formula & space group & system & functional & remark & result \\
\hline
W & Pm-3n & dilute Co solute & ML-DFT (r2SCAN) & - & heat of solution with respect to the pure elemental solute 0.76 eV \\
CaSb$_{2}$O$_{6}$(10-11) (P-31m)/Ca$_{2}$ZnN$_{2}$(110) (I4/mmm) & - & - & ML-r2SCAN+rVV10 with HSE06 band edges & - & hole barrier from the film into the substrate -3.16 eV \\
LiZn8Sc9N18 & P3m1 & - & ML-DFT (r2SCAN) & - & predicted band-gap energy 0.00 eV \\
monoclinic ZnLiNaTe$_{2}$ & Cm & - & ML-DFT (r2SCAN) & - & ion-clamped dielectric constant (r²SCAN) 5.81 \\
orthorhombic InIrB & Fdd2 & v$_{In}^{0}$ center, In-rich limit & ML-DFT (r2SCAN) & - & E$_{f}$ 0.73 eV \\
orthorhombic ordered Mg$_{0.5}$Zn$_{0.5}$S(320) surface & Pna2$_{1}$ & - & ML-DFT (r2SCAN) & - & E$_{surf}$ 0.56 J m-2 \\
Y5Ge3 on O-terminated diamond(111) & - & - & ML-DFT (r2SCAN) & - & interface energy -5.90 J m-2 \\
amorphous Y$_{20.6}$Si$_{12.7}$Al$_{4.1}$O$_{62.5}$ & - & - & an ML model of a learned potential & - & density ρ 4.10 g/cm^3 \\
ZnSnP$_{2}$(101) (I-42d)/GaN(110) (F-43m) & - & - & ML-r2SCAN+rVV10 with HSE06 band edges & - & hole barrier from the film into the substrate 1.45 eV \\
cubic InCuAgSr & F-43m & - & ML-DFT (r2SCAN) & - & compression modulus 50.9 GPa \\
calcium in cobalt at 750 K & - & - & ML-DFT (r2SCAN) & - & grain-boundary segregation free energy ΔG$_{seg}$ -1.47 eV \\
monoclinic C$_{11}$H$_{11}$FO$_{3}$ & P2$_{1}$ & - & ML-r2SCAN+rVV10 & - & compression modulus 12.1 GPa \\
MnCuPd5Pt3 & Cm & - & ML-DFT (r2SCAN) & - & formation energy -0.19 eV per atom \\
trigonal Hf$_{3}$WC$_{2}$ & P3m1 & - & ML-DFT (r2SCAN) & - & compression modulus 198 GPa \\
orthorhombic CoCeCsS$_{3}$ & Cmcm & - & ML-hybrid DFT (HSE06) & - & predicted band-gap energy 1.55 eV \\
amorphous Sn$_{12.8}$Si$_{11.6}$Mg$_{7.1}$B$_{6}$O$_{57.5}$N$_{5}$ & - & - & ML-r2SCAN+rVV10 & a learned potential made the glass & energy of formation ΔE$_{f}$ -2.31 eV per atom \\
tetragonal Al$_{7}$GaDy$_{4}$Lu$_{4}$O$_{24}$ & I4$_{1}$/a & - & ML-hybrid DFT (HSE06) & - & total (electronic + ionic) dielectric constant 17.2 \\
tetragonal CaNaP & P4/nmm & temperature: 300 K & ML-r2SCAN+rVV10 & - & phonon thermal conductivity of the isotopically pure crystal 2.89 W/m-K \\
Rb2Sn2Te5 & P-1 & - & ML-r2SCAN+rVV10 & - & compression modulus 13.8 GPa \\
Co on amorphous HfSiO4 & - & - & ML-DFT (r2SCAN) & a learned potential made the glass; this method failed a lab check & metal gate effective work function 4.47 eV \\
spinel Sc$_{2}$CdSe$_{4}$ & - & - & ML-DFT (r2SCAN) & - & total (electronic + ionic) dielectric constant 15.9 \\
amorphous Ti65Si19Nb16 oxide & - & - & ML-r2SCAN with HSE06's shift & a learned potential made the glass; this method failed a lab check & predicted Tauc gap energy E$_{T}$ 4.17 eV \\
MnAu2F8 & P21/c & - & ML-r2SCAN+U & - & electron effective mass m* 3.0 m0 \\
In$_{x}$Al$_{1-x}$As (x = 0.5)/Ga$_{x}$Al$_{1-x}$Sb (x = 0.6875) on a (001) InP substrate & - & - & ML-HSE06 + SOC & this method failed a lab check & electron barrier from the first layer into the second layer 0.43 eV \\